| Compound | Space group | System | Method | Result |
|---|---|---|---|---|
| Pt5Ge | P4/mmm | (110) surface | an ML model of the study of adsorption in HSE06+D4 (starting from r2SCAN's structures) | adsorption energy E_ads of OH calculated using HSE06 with the D4 dispersion correction 0.37 eV |
| Y4Fe3B6 | C2/m | (131) surface | an ML model of the study of adsorption in HSE06+D4 (starting from r2SCAN's structures) | ΔE_H* (HSE06+D4) -1.25 eV |
| Cd₃Si₂SnP₆ | P1̄ | (001) facet | ML-r2SCAN meta-GGA | E_ads(O) from r2SCAN 0.24 eV |
| beryllium selenide (BeSe) | F4̄3m | (110) facet | an ML model of the study of adsorption in HSE06+D4 (starting from r2SCAN's structures) | adsorption energy E_ads of CO calculated using HSE06 with the D4 dispersion correction -0.69 eV |
| Heusler Ni₂TaAl | - | (110) facet | ML-BEEF-vdW, on RPBE's structures | energy of adsorption Ead of oxygen at the BEEF-vdW level -2.07 eV |
| lead terbium sulfide (PbTb₂S₄) | P2/m | (001) facet | ML-RPBE | adsorption energy of OH calculated with the RPBE functional 1.02 eV |
| Sc-V-Ga compound Sc₃VGa₄ | Imm2 | (101) facet | ML-RPBE | Ead of C using RPBE 1.55 eV |
| magnesium beryllium oxide (Mg₃BeO₄) | I4̄2m | (102) facet | ML-RPBE | Ead of H using RPBE 0.97 eV |